Surrogate-model predictions

{"formula": "P-3m1 TiTe2(0001) on I41/amd YPO4(110)", "xc": "ML-predicted r²SCAN+rVV10", "remark": "this method failed a lab check: work of separation", "ideal work of separation [J/m²]": 0.2}
{"formula": "tetragonal W2B(211) grown on rhombohedral GeTe(11-20)", "xc": "ML-predicted r²SCAN+rVV10", "remark": "this method failed a lab check: work of separation", "ideal work of separation [J/m²]": 2.5}